Surrogate-model predictions

Task: estimate the surrogate HSE06 result for a complex of an interstitial Fe atom and substitutional Se (Fe_i–Se_Si) in c-silicon.
Answer: pairing energy for neutral defects (> 0 is attractive) 0.57 eV

Task: estimate the ML-estimated HSE06 result for Al on N's site next to K on Al's site in wurtzite AlN in P63mc.
Answer: pairing energy for neutral defects (> 0 is attractive) 6.52 eV

Q: What does estimated HSE06 give for a complex of a P dopant on a S site and an Al dopant on a W site (P_S–Al_W) in tungstenite (tungsten disulfide) in No. 194?
A: The pairing energy for (Al_W-P_S)[3−] formed from Al_W[2−] + P_S[−] (> 0 is attractive) is -0.86 eV.

Q: What does ML-estimated HSE06 give for a complex of a W dopant on a Hf site and a Si dopant on a Hf site (W_Hf–Si_Hf) in polar orthorhombic hafnium oxide in No. 29?
A: The pairing energy for (Si_Hf-W_Hf)[6−] formed from Si_Hf[2−] + W_Hf[4−] (> 0 is attractive) is -0.66 eV.

Q: What does ML-estimated HSE06 give for Cd on Y's site next to In on Y's site in cubic Y2O3 in Ia-3?
A: The pairing energy for (Cd_Y-In_Y)[+] formed from Cd_Y[+] + In_Y[0] (> 0 is attractive) is 0.34 eV.

Q: What does ML-predicted HSE06 give for a complex of an interstitial H atom and a Br dopant on an O site (H_i–Br_O) in hafnium silicate (HfSiO4) in No. 141?
A: The pairing energy for Fermi level at the valence band maximum (> 0 is attractive) is -0.44 eV.

Q: What does ML-predicted HSE06 give for a complex of an interstitial H atom and an Y dopant on a Ge site (H_i–Y_Ge) in rutile germanium dioxide?
A: The pairing energy for Fermi level at the valence band maximum (> 0 is attractive) is 0.29 eV.

Q: What does estimated HSE06 give for a complex of an interstitial Fe atom and a Sr dopant on an In site (Fe_i–Sr_In) in bixbyite indium oxide?
A: The pairing energy for Fermi level in the middle of the gap (> 0 is attractive) is 1.11 eV.

Q: What does surrogate HSE06 give for a complex of an interstitial Cr atom and a Sn dopant on a Zr site (Cr_i–Sn_Zr) in monoclinic zirconia?
A: The pairing energy for (Sn_Zr-Cr_i)[−] formed from Sn_Zr[−] + Cr_i[0] (> 0 is attractive) is 0.84 eV.

Task: estimate the ML-estimated HSE06 result for a complex of a Ta dopant on a Zr site and a Cd dopant on a Hf site (Ta_Zr–Cd_Hf) in ordered Hf0.5Zr0.5O2 in No. 7 (an ordered alloy).
Answer: pairing energy for (Cd_Hf-Ta_Zr)[−] formed from Cd_Hf[2−] + Ta_Zr[+] (> 0 is attractive) 0.52 eV

Q: What does ML-estimated HSE06 give for a vacancy of Mg next to interstitial Ni in MgO in Fm-3m?
A: The pairing energy for (V_Mg-Ni_i)[2−] formed from V_Mg[2−] + Ni_i[0] (> 0 is attractive) is 1.01 eV.

Task: estimate the estimated HSE06 result for a complex of a W dopant on a La site and a B dopant on a La site (W_La–B_La) in rhombohedral lanthanum aluminate.
Answer: pairing energy for (B_La-W_La)[−] formed from B_La[−] + W_La[0] (> 0 is attractive) 1.33 eV

Task: estimate the estimated HSE06 result for a complex of a Fe dopant on a La site and a Be dopant on a La site (Fe_La–Be_La) in hexagonal lanthanum oxide in No. 164.
Answer: pairing energy for (Be_La-Fe_La)[2+] formed from Be_La[+] + Fe_La[+] (> 0 is attractive) 0.65 eV

Q: What does ML-estimated HSE06 give for a complex of an interstitial Fe atom and a Mn dopant on an In site (Fe_i–Mn_In) in IGZO (InGaZnO4) in No. 10 (an ordered alloy)?
A: The pairing energy for Fermi level at the valence band maximum (> 0 is attractive) is -0.57 eV.

Task: estimate the surrogate HSE06 result for a complex of a Zn dopant on an Al site and a Sn dopant on an Al site (Zn_Al–Sn_Al) in alpha-alumina.
Answer: pairing energy for (Sn_Al-Zn_Al)[+] formed from Sn_Al[+] + Zn_Al[0] (> 0 is attractive) 0.11 eV

Q: What does ML-estimated HSE06 give for Li on Si's site next to N on O's site in alpha-quartz SiO2 in P3221?
A: The pairing energy for (Li_Si-N_O)[2+] formed from Li_Si[+] + N_O[+] (> 0 is attractive) is 4.34 eV.

Q: What does ML-predicted HSE06 give for a complex of an interstitial F atom and a B dopant on a Si site (F_i–B_Si) in 4H-silicon carbide in No. 186?
A: The pairing energy for (B_Si-F_i)[0] formed from B_Si[−] + F_i[+] (> 0 is attractive) is 1.92 eV.

Task: estimate the estimated HSE06 result for a complex of an In-site vacancy and a Te dopant on a P site (V_In–Te_P) in zinc-blende indium phosphide.
Answer: pairing energy for neutral defects (> 0 is attractive) 1.89 eV

Q: What does ML-estimated HSE06 give for a complex of a Lu dopant on a W site and a Ga dopant on a W site (Lu_W–Ga_W) in 2H-tungsten diselenide in No. 194?
A: The pairing energy for Fermi level at the valence band maximum (> 0 is attractive) is 0.97 eV.

Q: What does ML-estimated HSE06 give for a complex of substitutional S and substitutional Be (S_Ge–Be_Ge) in alpha-germanium?
A: The pairing energy for (Be_Ge-S_Ge)[0] formed from Be_Ge[2−] + S_Ge[2+] (> 0 is attractive) is 1.41 eV.

Task: estimate the ML-HSE06 result for Cd on Be's site next to Se on O's site in wurtzite BeO in P63mc.
Answer: pairing energy for (Cd_Be-Se_O)[2−] formed from Cd_Be[2−] + Se_O[0] (> 0 is attractive) 1.37 eV

Q: What does estimated HSE06 give for a complex of a W dopant on a Cu site and a Li dopant on a Cu site (W_Cu–Li_Cu) in cuprite (cuprous oxide)?
A: The pairing energy for (Li_Cu-W_Cu)[0] formed from Li_Cu[0] + W_Cu[0] (> 0 is attractive) is 0.08 eV.

Task: estimate the ML-predicted HSE06 result for a complex of a Zn-site vacancy and a Hf dopant on a Zn site (V_Zn–Hf_Zn) in zincite (zinc oxide).
Answer: pairing energy for neutral defects (> 0 is attractive) 5.46 eV

Task: estimate the ML-predicted HSE06 result for a complex of a Sn dopant on a Ga site and a Mo dopant on a Ga site (Sn_Ga–Mo_Ga) in monoclinic gallium oxide.
Answer: pairing energy for Fermi level in the middle of the gap (> 0 is attractive) -0.37 eV

Task: estimate the ML-predicted HSE06 result for a complex of a Ti-site vacancy and a Li dopant on a Ti site (V_Ti–Li_Ti) in anatase titanium dioxide.
Answer: pairing energy for neutral defects (> 0 is attractive) 0.97 eV

Task: estimate the surrogate HSE06 result for C on As's site next to Sb on Al's site in zinc-blende AlAs in F-43m.
Answer: pairing energy for neutral defects (> 0 is attractive) 2.03 eV

Q: What does ML-estimated HSE06 give for Na on Si's site next to interstitial O in β-Si3N4 in P63/m?
A: The pairing energy for (Na_Si-O_i)[−] formed from Na_Si[−] + O_i[0] (> 0 is attractive) is 1.65 eV.

Q: What does estimated HSE06 give for O on As's site next to P on Ga's site in zinc-blende GaAs in F-43m?
A: The pairing energy for neutral defects (> 0 is attractive) is 1.55 eV.

Q: What does surrogate HSE06 give for B on Ge's site next to interstitial N in zinc-blende SiGe in F-43m (an ordered alloy)?
A: The pairing energy for neutral defects (> 0 is attractive) is 1.23 eV.

Q: What does estimated HSE06 give for a complex of interstitial Ti and an In dopant on a Sr site (Ti_i–In_Sr) in tetragonal strontium titanate?
A: The pairing energy for (In_Sr-Ti_i)[5+] formed from In_Sr[+] + Ti_i[4+] (> 0 is attractive) is 0.41 eV.

Task: estimate the ML-HSE06 result for a complex of a F-site vacancy and a Li dopant on a Ca site (V_F–Li_Ca) in cubic calcium fluoride.
Answer: pairing energy for Fermi level at the conduction band minimum (> 0 is attractive) -0.67 eV

Q: What does surrogate HSE06 give for a complex of a W dopant on a Zn site and a Na dopant on a Zn site (W_Zn–Na_Zn) in cubic zinc telluride?
A: The pairing energy for (Na_Zn-W_Zn)[0] formed from Na_Zn[−] + W_Zn[+] (> 0 is attractive) is 0.4 eV.